Estimates, from a fitted model

ML-estimated band gap [eV]
Na2BaO2 4.38
LiH5C2Se 3.79
RbCdFe0.75B2.25O6 2.59
Zn6S5Cl1.84Br0.16 2.88
LiTaTeO6 3.76
ZnTe0.6O0.4 1.51
Zn0.82Ca0.18O 3.52
Rh0.75Pd2.25Sb2Se7 0.61
BaNa2Sn0.9Si0.1S4 3.25
Ba3SbAs 0.90
Ba3SeS5 2.38
Zr0.67Ta0.33O2 2.52
Rb2SeBr6 2.05
AlVMoSe4.9O2.1 1.19
CoCu0.8Ag0.2S2 0.54
Sc2NiS4 1.19
Mn(SiP)3 1.14
La1.67Ti0.33O2.28N0.66 2.32
Mg0.99Zn0.01TiO3 4.27
Mn2Fe2Ag9P3O19 2.03
CsNa2As 0.70
KTbSe2 3.02
Gd2O2.99S0.01 5.42
Eu0.97Sr0.03O (Fm-3m) 1.12
HfTeO 1.23
TlBiP2O6 3.41
Au0.5Ga0.5N5O14 2.81
K3CeAs2S8 2.14
AgP(TeSe3)2 1.47
CaTbCuSe3 (Cmcm) 1.99
Bi3Cs6P8S23Sm2 2.16
LiMnSb0.8P0.2 0.82